| crystal | space group | theory | birefringence at 589 nm |
|---|---|---|---|
| NaYInSO2 | #4 | ML-r2SCAN shifted to the HSE06 gap + SOC | 0.246 |
| Na5CrBr8 | #65 | ML-r2SCAN+rVV10 shifted to the HSE06 gap | 0.0153 |
| LiCuTa2O2S2 | #115 | ML-r2SCAN shifted to the HSE06 gap | 0.71 |
| KNi2TiO3(AsO4) | R-3 | ML-r2SCAN+U shifted to the HSE06 gap | 0.056 |
| BiSb3O6 | #5 | ML-r2SCAN shifted to the HSE06 gap | 0.088 |
| Co2Sn3S3 | #148 | ML-r2SCAN shifted to the HSE06 gap | 0.166 |
| C12H4Br4Au2N2 | #2 | ML-r2SCAN+rVV10 shifted to the HSE06 gap | 0.54 |
| Sr4Ni2WMoO12 | #83 | ML-r2SCAN shifted to the HSE06 gap | 0.0122 |
| AgZnBr3 | #12 | ML-r2SCAN+rVV10 shifted to the HSE06 gap | 0.056 |
| Ge8Te7S | #160 | ML-r2SCAN+rVV10 shifted to the HSE06 gap | 0.90 |
| C10H10ClNO4 | #11 | ML-r2SCAN+rVV10 shifted to the HSE06 gap | 0.46 |
| Mn(NCl3)2C2O4 | #15 | ML-r2SCAN+U+rVV10 shifted to the HSE06 gap | 0.35 |